# Predictions of a model fitted to DFT for real and hypothetical materials (not calculations)

SrAsAuO5 [F222] by ML-r²SCAN => ionic part of the relative permittivity 4.2
Zr2Pd2AlNi [P1] by ML-r²SCAN => c_v at 298 K 0.29 kJ/(kg K)
AmBa2K3O6 [C2/m] by ML-r²SCAN shifted to the HSE06 gap => absorption threshold for vertical transitions at α = 10 μm⁻¹ 3.9 eV
TiIrGa [P-62m] by ML-r²SCAN => atomization energy per atom with SOC 5.5 eV/atom